Surrogate-model predictions

| compound | theory | remark | work of separation [J/m²] |
|---|---|---|---|
| P4/nmm PrSF(001) on I-42d MgGeP2(110) | estimated r2SCAN+rVV10 | - | 0.7 |
| Hf5Si3(10-10) grown on VNi3(101) | estimated r2SCAN+rVV10 | - | 5.17 |
| Ti(0001) in contact with Ta-terminated Ta2N(0001) (ε-Fe2N type) | estimated r2SCAN+rVV10 | this method has passed no lab check, and failed one on pairs that react | 5.13 |
| HfPdSn(110) grown on CaCN2(01-12) | estimated r2SCAN+rVV10 | - | 1.31 |